Surrogate-model predictions

Crystal	Method	Remark	Ideal work of separation (W_sep) [J/m^2]
P4/nmm TaMoN(001) on Pnnm CaCl2(100)	surrogate r²SCAN+rVV10	this method failed a lab check: work of separation	0.4